monolayer GaSe on VTe2 / ML-r²SCAN+rVV10 with HSE06 band edges (remark: this method failed a lab check) / electron barrier 1.42 eV
Al2Cu4Ni12Pd3ScTi4 (space group P4/nmm) / ML-DFT (r2SCAN) / plasma frequency 2.95 eV
a-B0.77Sr0.23O1.38 / ML-DFT (r2SCAN) (remark: a learned potential made the glass) / static dielectric constant 6.53
Rb2Cr2P2RuO12 (space group P21/m), at 300 K / ML-r²SCAN+U / isotopically pure lattice thermal conductivity 2.60 W/(m K)
AgNbO3/NaTa0.25Sb0.75O3, pseudomorphic on KTaO3(001) / an ML model of a dielectric-dependent hybrid + SOC (remark: this method failed a lab check) / electron barrier from the first layer into the second 0.17 eV
Cd4Fe6Te13 (space group I-43m) / ML-DFT (r2SCAN) / estimated band gap 0.64 eV
Ti5W4 (space group P-3m1), (01-13) face / an ML model of the study of adsorption in HSE06 (starting from r²SCAN's structures) / adsorption energy of O by HSE06 -3.05 eV
HfMg4O12Si2Ta (space group P321) / ML-hybrid DFT (HSE06) / estimated band gap 1.46 eV